Values estimated by a neural network for known or invented materials (not simulated directly)

crystal, functional, interface energy [J m-2]
PdSn4 on c-BN(110), ML-DFT-r2SCAN, 3.46
VRh3 on InP(001), ML-DFT-r2SCAN, -0.04